Learned estimates of DFT results for real and hypothetical materials (not calculations):

ML-r2SCAN with HSE06 band edges run on Pd₂Ga deposited on Ge(110) (remark: this method failed a lab check) finished: Schottky barrier height for electrons = 0.6 eV
ML-DFT-HSE06 run on RaCaFe₆AgF₉ [C2/m] finished: estimated energy gap = 0.3 eV
an ML model of a dielectric-dependent hybrid + spin-orbit coupling run on β-AlIn0.5Ga0.5O3/β-Al1.25In0.25Ga0.5O3 on β-Al0.5In0.25Ga1.25O3(−201) (remark: this method failed a lab check) finished: electron barrier from the first layer into the second layer = 0.4 eV
ML-r2SCAN+U run on SmCr₃(BO₃)₄ [R32] finished: enthalpy of formation = -2.8 eV atom⁻¹
ML-DFT-r2SCAN run on HfNbMo₂ [Fm3̄m] finished: enthalpy of formation = 0.0 eV atom⁻¹
ML-DFT-HSE06 run on Hf₅MoN₆ [C2/m] finished: estimated energy gap = 0.0 eV
ML-r2SCAN+rVV10 with HSE06 band edges run on tetragonal CaHCl(001)/cubic SiC₂N₄(110) heterojunction finished: hole barrier from the film into the substrate = 0.5 eV
ML-DFT-r2SCAN run on filled skutterudite CeFe₄Sb₁₂ finished: ω_p = 1.0 eV
ML-r2SCAN, quasi-harmonic to first order run on Hf₃Al₃C [Fd3̄m] finished: mean linear thermal expansion coefficient at 300 K from r2SCAN = 8 ×10⁻⁶ K⁻¹
ML-DFT-r2SCAN run on Ni28IrPd3Au8 [Cmmm] finished: enthalpy of formation = 0.1 eV atom⁻¹
ML-r2SCAN+rVV10 run on CsLuI₄Cl₂ [P1̄] finished: m_e* = 1.3 m₀
ML-DFT-r2SCAN run on a-La₂O₃-Nb₂O₅-CaO (molar ratio 53.5:21.9:24.6) (remark: a learned potential made the glass) finished: low-frequency dielectric constant = 23
ML-r2SCAN+rVV10 run on Rb₂ZnZrSeS₃ (001) surface [Cm] finished: γ_surf = 0.4 J/m^2
ML-HSE06 with spin-orbit coupling where it matters, over all directions run on Zn₃GeS₅ [P4̄] finished: m_e* = 0.3 m₀
ML-DFT-r2SCAN run on trigonal dititanium carbide (0001) surface [R3̄m] finished: γ_surf = 2.0 J/m^2
ML-DFT-PBEsol run on PrRu₃Co₂ [P6/mmm] finished: room-temperature resistivity = 50 micro-ohm cm